Every entry in this file is a machine-learned estimate of what the listed functional would return, not a calculated or measured result. Some random noise has been added.

Next is a single N atom replacing Si located at the SiGe(100)/RhSi boundary (remark: an idealized interface), where estimated r²SCAN puts the segregation energy (negative when the best interface site is more stable than a site inside the semiconductor) at -3.5 eV.
Estimated HSE06 puts the association energy (energy cost of separating the pair) for neutral pair from neutral constituents for a pair made of a vacancy on the O sublattice and a Fe interstitial defect in B1 magnesium monoxide at 4.1 eV.
Method: estimated HSE06; property: binding energy (positive if they attract) (between neutral defects); structure: a Sb atom occupying a La lattice site next to an As atom occupying an O lattice site (Sb_La–As_O) in hexagonal La2O3 (P-3m1, trigonal); value: about 2.91 eV.
The table lists the estimated HSE06 binding energy (positive if they attract) (between neutral defects) for the complex formed by a palladium interstitial defect and an aluminum interstitial defect in zinc blende ZnS (F-43m, no. 216) as about 2.0 eV.
At the estimated r²SCAN level, the relaxed work of adhesion for the Cu(001)/ZrN(001) boundary decorated with 10.7 atoms of Zr per square nanometre (remark: not checked against measurements) is 3.1 J/m^2.
Evaluating the association energy for neutral defects (energy cost of separating the pair) for a defect pair of vanadium in an interstitial position and C in an interstitial position in diamond cubic elemental silicon with estimated HSE06 gives 2.24 eV.
Method: estimated HSE06; property: binding energy (positive if they attract) (between neutral defects); structure: a complex of a substitutional gold impurity at the hafnium site and a substitutional arsenic impurity at the zirconium site in ordered Hf0.5Zr0.5O2 (Pc, No. 7, an ordered alloy); value: 4.21 eV.
Estimated HSE06 association energy (energy released on pairing) for neutral defects for the silver-zinc pair (Ag_Ge–Zn_i) in zinc-blende Si0.5Ge0.5 (F-43m, no. 216, an ordered alloy): about 1.81 eV.
We consider P occupying one Ge site at the interface of Ge(100) with an overlayer of FeGe (remark: an idealized interface), for which the estimated r²SCAN interfacial segregation energy (energy at the preferred interface site, taking the semiconductor interior as zero) is -1.84 eV.
Here the complex binding energy (neutral pair from neutral constituents, energy released on pairing) for Sb on O's site next to Sc on Be's site in wurtzite BeO (P63mc) is given by estimated HSE06 as 3.57 eV.
Based on estimated HSE06, the association energy for neutral defects (isolated defects minus complex) for Mo on La's site next to interstitial S in hexagonal La2O3 (P-3m1) is estimated at 1.93 eV.
If estimated HSE06 is used for the Cd–Ru complex (Cd_Si–Ru_Si) in diamond cubic Si (Fd-3m), the resulting binding energy Eb (isolated defects minus complex) for neutral defects is 0.5 eV.
Within the estimated HSE06 approximation, the E$_b$ for neutral pair from neutral constituents (positive means attraction) for the F$_{\mathrm{O}}$-Ti$_{\mathrm{i}}$ associate in rhombohedral AlLaO$_3$ (R$\bar{3}$c, #167) takes the value -0.8 eV.
Within the estimated r2SCAN+rVV10 approximation, the relaxed film-substrate work of separation for Zn(0001) on C-terminated WC(0001) with 11.7 atoms/nm² of F between them (remark: this method has passed no lab check, and failed one on pairs that react) takes the value about 1.89 J/m^2.
